Surrogate-model predictions

{"formula": "zinc-blende GaAs", "case": "nearest-neighbor pair of an Y atom occupying a Ga site and Si replacing an As atom", "xc": "surrogate HSE06", "remark": "shallow levels aren't counted", "E(0/-1) − E_VBM [eV]": 0.24}
{"formula": "hafnon, HfSiO4", "case": "nearest-neighbor pair of fluorine on the oxygen site and carbon replacing an oxygen atom", "xc": "surrogate HSE06", "remark": "shallow levels aren't counted", "energy of the -1/-3 transition above the valence band top [eV]": 6.41}
{"formula": "m-HfO2", "case": "first-neighbour pair formed by substitutional Te on the O site and the W_Hf substitutional defect", "xc": "ML-HSE06", "remark": "shallow levels aren't counted", "ε(+4/+2) above the valence band maximum [eV]": 1.37}
{"formula": "α-Al2O3", "case": "complex of Mg substituting for Al and Sr in place of one Al atom", "xc": "ML-estimated HSE06", "remark": "shallow levels aren't counted", "thermodynamic +1/0 level above the valence band [eV]": 0.79}
{"formula": "4H-SiC", "case": "substitutional hydrogen on the carbon sublattice paired with scandium in place of one silicon atom", "xc": "ML-predicted HSE06", "remark": "shallow levels aren't counted", "(+2/+1) level measured from the valence band maximum [eV]": 0.06}
{"formula": "wurtzite AlN", "sg": "P63mc", "case": "Co at an interstitial site as a nearest neighbour of Sn on the Al sublattice", "xc": "surrogate HSE06", "remark": "shallow levels aren't counted", "thermodynamic charge transition level (-1/-2) from the valence band [eV]": 5.41}
{"formula": "wurtzite GaN", "case": "one Cl atom in an interstitial position as a nearest neighbour of Te occupying one N site", "xc": "surrogate HSE06", "remark": "shallow levels aren't counted", "ε(+1/0) referenced to the valence band edge [eV]": 2.05}
{"formula": "α-quartz SiO2", "case": "Nb atom occupying a Si site next to P substituting for Si", "xc": "ML-HSE06", "remark": "shallow levels aren't counted", "thermodynamic charge transition level (-1/-2) from the valence band [eV]": 7.06}